Calculated results with some random noise added

Task: estimate the approximate HSE06 result for the Al_Zr-Cl_O pair in baddeleyite (ZrO2) (remark: the host may rearrange around Al_Zr–Cl_O(+4)).
Answer: +4/0 charge-state transition energy above the VBM 0.66 eV

Task: estimate the approximate HSE06 result for F on O's site next to interstitial N in monoclinic HfO2 (space group P21/c) (remark: F_O–N_i can rearrange into a lower defect; N_i can rearrange into a lower defect).
Answer: binding energy for all-neutral constituents 3.39 eV

Q: What does approximate HSE06 give for a complex of a single Al atom replacing Ga and a single Mn atom replacing Ga at nearest-neighbour separation in wurtzite GaN?
A: The defect-pair binding energy for Al_Ga(0) + Mn_Ga(+1) → Al_Ga–Mn_Ga(+1) is 0.23 eV.

Q: What does approximate HSE06 give for the Y-on-Zr substitution in the first coordination shell of Y substituting for Zr in Hf0.5Zr0.5O2 in hafnia's polar orthorhombic form, with Hf and Zr in alternate (001) planes (remark: the host may rearrange around Y_Zr–Y_Zr(+1); the host may rearrange around Y_Zr(+1))?
A: The binding energy for E_F pinned at the host's own trapped hole's level is 1 eV.